These calculated values have been blurred a little, so none is exact.

Within the approximate r2SCAN approximation, the (−1/−2) thermodynamic transition level above the valence band edge for a vacancy–Al defect pair (V_O–Al_Si) in zircon-type ZrSiO4 takes the value 5.75 eV.
Within the approximate r2SCAN approximation, the (+1/0) thermodynamic transition level above the valence band edge for H in an interstitial position (H_i) in cubic BAs takes the value about 0.1 eV.
According to approximate r2SCAN, the (−3/−4) thermodynamic transition level above the valence band edge for a vacancy–Cd defect pair (V_Ga–Cd_Ga) in GaP (remark: Cd_Ga–v_Ga can rearrange into a lower defect) equals about 1.33 eV.
For a H–C defect pair (H_i–C_O) in o-HfO2 (Pca21, no. 29), the (+3/+1) thermodynamic transition level above the valence band edge expected from approximate HSE06 is about 2.33 eV.
With exchange and correlation described by approximate r2SCAN, the (+1/0) thermodynamic transition level above the valence band edge for a vacancy of O next to a vacancy of O in MgO (Fm-3m) is about 3.35 eV.
Property: (+3/+2) thermodynamic transition level above the valence band edge; system: an O–As defect pair (O_C–As_Si) in 4H-SiC (P63mc, no. 186); approximate HSE06 value: 0.1 eV.
For Y on Zr's site next to a vacancy of O in monoclinic ZrO2 (P21/c), we find the approximate r2SCAN acceptor ionization energy (0/−1) to be about 3.5 eV.
System: Hf on Al's site next to a vacancy of Al in alpha-Al2O3 (R-3c); functional: approximate r2SCAN; acceptor ionization energy (0/−1): 1.13 eV.
If you need the (+2/+1) thermodynamic transition level above the valence band edge for a Zr–N defect pair (Zr_Ga–N_O) in beta-Ga2O3 (C2/m, no. 12), approximate PBE0 gives 1.8 eV.
If you need the (−1/−2) thermodynamic transition level above the valence band edge for a vacancy–Ge defect pair (V_O–Ge_Al) in corundum (Al2O3) (remark: Ge_Al–v_O can rearrange into a lower defect), approximate PBE0 gives 7.4 eV.
Entry for Ga on Al's site next to Zr on Al's site in wurtzite AlN (P63mc): approximate PBE0 acceptor ionization energy (0/−1) = about 5.67 eV.
This section concerns Ti incorporated on the Hf sublattice (Ti_Hf) in polar orthorhombic HfO2 (Pca21, no. 29), whose (−1/−2) thermodynamic transition level above the valence band edge in approximate r2SCAN is about 4.14 eV.
